Values estimated by a neural network for real and hypothetical materials (not simulated directly).

formula, symmetry, theory, remark, estimated band gap [eV]
HgPdSeO6, P-31c, ML-HSE06 hybrid DFT, -, 2.42
CsK₇Pb₉Br₂₆, Pmn2₁, ML-HSE06 hybrid DFT, -, 3.19
Ca₃CdBr₈, R3̄m, ML-HSE06 hybrid DFT, -, 4.35
Cu(NH₃)₂(Ge₂N₃)₂, P2₁/c, ML-HSE06 hybrid DFT, -, 3.59
Na3Cu(NO3)(P2O7)·3H2O, P21/m, ML-HSE06 hybrid DFT, -, 4.42
AgMoO₂(PO₄), Pnma, ML-DD-r2SCANH with spin-orbit coupling, -, 4.16
SrFe₁₄TcO₂₄, P1̄, ML-HSE06 hybrid DFT, -, 2.15
Ca₄La₄Y₃ScSe₁₃, R3̄m, ML-HSE06 hybrid DFT, -, 0.00
SrTm2O4, Pnma, ML-GW (G0W0@r2SCAN), 4f levels left out, 6.19
MgAl4Cd5In2S15, I-42m, ML-HSE06 hybrid DFT, -, 3.07
RbKSeO₃, P3̄m1, ML-HSE06 hybrid DFT, -, 5.71
NH₄CaCl₃, P3̄m1, ML-evGW0, -, 9.03
Tl₂MnBr₅, P4/mmm, ML-HSE06 hybrid DFT, -, 0.15
AgCu₃I₄, Pmn2₁, ML-HSE06 hybrid DFT, -, 2.60
CsFeCrSe₃, Cmcm, ML-HSE06 hybrid DFT, -, 0.88
Sr2MnGaTe5, Cmc21, ML-HSE06 hybrid DFT, -, 0.00
La₃Ge₂Te₆As₅, P4̄2m, ML-HSE06 hybrid DFT, -, 0.00
Cs2YBiSe4, P2/m, ML-HSE06 hybrid DFT, -, 2.29
Cs3Bi7Se12, Cm, ML-GW (G0W0@r2SCAN), -, 1.20
Pb2IrSnO6, P321, ML-G0W0 with spin-orbit coupling, -, 1.25
WMn₂P₁₂, C2/c, ML-HSE06 hybrid DFT, -, 0.47
CuNb₈Mo₃O₃₀(O₂), P1, ML-HSE06 hybrid DFT, -, 2.03
Ni₉S₈, Fm3̄m, ML-HSE06 hybrid DFT, -, 0.00
SrScMn2O6, P4/mmm, ML-HSE06 hybrid DFT, -, 0.00